Estimates from a network trained on simulations for real and hypothetical materials (not calculations)

When LaMgCuGa$_{2}$ (Imm2, orthorhombic) is calculated with ML-r2SCAN, the density of states at the Fermi level is 0.441 per eV per atom.